Within ML-r²SCAN with HSE06 band edges, a B vacancy defect in Si<sub>7</sub>B<sub>5</sub>C<sub>7</sub> (space group Cm) (remark: further charges may be stable) is found to have an E(0/-) - E<sub>VBM</sub> of 0.9 eV.
Within ML-r²SCAN with HSE06 band edges, W-site vanadium in tristrontium tungstate (space group R-3) (remark: further charges may be stable) is found to have an E(0/-) - E<sub>VBM</sub> of 1.6 eV.
Within ML-r²SCAN with HSE06 band edges, antisite Nb on the Cu sublattice in NbCu<sub>2</sub>RbTe<sub>4</sub> (space group Ama2) (remark: further charges may be stable) is found to have an E(0/-) - E<sub>VBM</sub> of 1.4 eV.
S vacancy in Lu3ScS6 (space group R-3) was studied in ML-HSE06 (remark: further charges may be stable), where its E(0/-) - E<sub>VBM</sub> equals 3.2 eV.
Vac_{As} in Cd2TeAsSeS (space group Pnna, No. 52) was studied in ML-HSE06 (remark: further charges may be stable), where its E(0/-) - E<sub>VBM</sub> equals 0.6 eV.
Within ML-DD-RSH-CAM, Se vacancy in La3AgIn2Se8 (space group Pmc21) (remark: further charges may be stable) is found to have an E(0/-) - E<sub>VBM</sub> of 1.8 eV.
Sn-site Al in Sn<sub>3</sub>Ba<sub>2</sub>O<sub>8</sub> (space group C2/m) was studied in ML-HSE06 (remark: further charges may be stable), where its E(0/-) - E<sub>VBM</sub> equals 1.4 eV.
S-site F in SnRhS (space group P2<sub>1</sub>/c) was studied in ML-r²SCAN with HSE06 band edges (remark: further charges may be stable), where its E(0/-) - E<sub>VBM</sub> equals 0.3 eV.
Vanadium-site Si in V<sub>3</sub>GaO<sub>9</sub> (space group C2/c) was studied in ML-HSE06 (remark: further charges may be stable), where its E(0/-) - E<sub>VBM</sub> equals 1.3 eV.
Within ML-HSE06, antisite Si on the Ge sublattice in ordered Ge<sub>2.5</sub>Si<sub>3.5</sub>As (space group P3m1) (remark: further charges may be stable) is found to have an E(0/-) - E<sub>VBM</sub> of 1.1 eV.
Antisite O on the F sublattice in bismuth oxyfluoride (space group P4/nmm) was studied in ML-r²SCAN+rVV10 with HSE06 band edges (remark: further charges may be stable), where its E(0/-) - E<sub>VBM</sub> equals 0.8 eV.
O-site P in silica (space group P3<sub>1</sub>21) was studied in ML-PBE0 (remark: further charges may be stable), where its E(0/-) - E<sub>VBM</sub> equals 5.6 eV.